* Sr2Pd3CuGe4 (space group P-4m2): ML-r²SCAN plasma energy 4.97 eV
* SnIrHo (space group P-62m, hexagonal): ML-r²SCAN plasma energy 3.43 eV